A fitted model's guesses for real and hypothetical materials (not simulated directly).

Bi(0001)/1L-GeSe junction
functional: ML-r2SCAN+rVV10 with HSE06 band edges
remark: this method failed a lab check
n-type SBH: 0.96 eV

orthorhombic Sr2Ta2O7(010) contacted by face-centered cubic Rh(100)
functional: ML-r2SCAN+rVV10 with HSE06 band edges
remark: this method failed a lab check
n-type SBH: 0.31 eV

NaAgTa2O6 (R3, No. 146), K_Na, in the growth limit that most favours this defect
functional: ML-r2SCAN with HSE06 band edges
remark: further charges may be stable
formation energy with the Fermi level at midgap: 1.03 eV

Te0.43La0.4Si0.17O1.8 glass
functional: ML-r2SCAN+rVV10
remark: a learned potential made the glass
ΔE_form: -2.47 eV atom⁻¹

Eu on AlGaN2(0001)
functional: ML-r2SCAN with HSE06 band edges
remark: this method failed a lab check
n-type SBH: 0.67 eV

cubic TiC(100)/CaBr2(100) [Pnma] interface
functional: ML-r2SCAN+rVV10
remark: this method failed a lab check
interface separation energy: 0.24 J m-2

LiCN (Pnma), (001) surface, from the bulk band edges
functional: ML-DFT (r2SCAN)
ionisation energy: 7.83 eV

AlS (110) surface (P2/m, No. 10), from the bulk band edges
functional: ML-hybrid DFT (HSE06)
ionisation energy: 6.16 eV

largely disordered Cd3Al/amorphous HfO2 gate stack
functional: ML-DFT (r2SCAN)
remark: a learned potential made the glass
work of adhesion W_ad for rigid separation: 1.30 J m-2

trigonal CaZn2P2(0001)/SiC(100) [F-43m] heterointerface
functional: ML-r2SCAN+rVV10 with HSE06 band edges
valence band offset (film relative to the substrate): 0.98 eV

film of Hf5Si3 on Si(111)
functional: ML-r2SCAN with HSE06 band edges
remark: this method failed a lab check
n-type SBH: 0.43 eV

film of NbS on AlN(10-10)
functional: ML-r2SCAN with HSE06 band edges
remark: this method failed a lab check
n-type SBH: 2.52 eV